Rough figures, taken from calculations and perturbed at random.

This section concerns the HfSeS/PdSe$_2$ vdW heterojunction (remark: this method failed a lab check: barrier for holes), whose barrier height for holes going from the bottom layer to the top layer in approximate r2SCAN+rVV10 with HSE06 band edges is about -0.26 eV.
[approximate r2SCAN+rVV10 with HSE06 band edges] The barrier height for holes going from the bottom layer to the top layer for WSeTe on MoTe2 (remark: this method failed a lab check: barrier for holes) is -0.8 eV.
The approximate r2SCAN+rVV10 with HSE06 band edges functional places the barrier height for holes going from the bottom layer to the top layer for InSe on ZrSe2 (remark: this method failed a lab check: barrier for holes) at about 0.90 eV.
When the HfSeS/MoSi$_2$N$_4$ vdW heterojunction (remark: this method failed a lab check: barrier for holes) is treated with approximate r2SCAN+rVV10 with HSE06 band edges, the barrier height for holes going from the bottom layer to the top layer is about 0.7 eV.
Density functional theory with approximate r2SCAN+rVV10 with HSE06 band edges puts the barrier height for holes going from the bottom layer to the top layer for the PtSe$_2$/SnSb$_2$Te$_4$ vdW heterojunction (remark: this method failed a lab check: barrier for holes) at 0.80 eV.
Going by approximate r2SCAN+rVV10 with HSE06 band edges, the barrier height for holes going from the bottom layer to the top layer for the HfS$_2$/MgAl$_2$Se$_4$ vdW heterojunction (remark: this method failed a lab check: barrier for holes) should be about 1.43 eV.
Our approximate r2SCAN+rVV10 with HSE06 band edges estimate of the barrier height for holes going from the bottom layer to the top layer for the MoTe$_2$/PtS$_2$ vdW heterojunction (remark: this method failed a lab check: barrier for holes) is -1.85 eV.
Here the barrier height for holes going from the bottom layer to the top layer for LaOCl on CH (remark: this method failed a lab check: barrier for holes) is given by approximate r2SCAN+rVV10 with HSE06 band edges as about 2.5 eV.
Turning to the In2Se3-tet/SnSe vdW heterojunction (remark: this method failed a lab check: barrier for holes), the approximate r2SCAN+rVV10 with HSE06 band edges barrier height for holes going from the bottom layer to the top layer amounts to about 0.89 eV.
[approximate r2SCAN+rVV10 with HSE06 band edges] The barrier height for holes going from the bottom layer to the top layer for the GeBi$_2$Te$_4$/PtS$_2$ vdW heterojunction (remark: this method failed a lab check: barrier for holes) is -1.85 eV.
Note on the WSe$_2$/In2Se3-oct vdW heterojunction (remark: unreliable, as it has next to no gap; this method failed a lab check: barrier for holes): barrier height for holes going from the bottom layer to the top layer with approximate r2SCAN+rVV10 with HSE06 band edges is -1.51 eV.
Our approximate r2SCAN+rVV10 with HSE06 band edges estimate of the barrier height for holes going from the bottom layer to the top layer for GaSe on CdPSe3 (remark: this method failed a lab check: barrier for holes) is -0.1 eV.
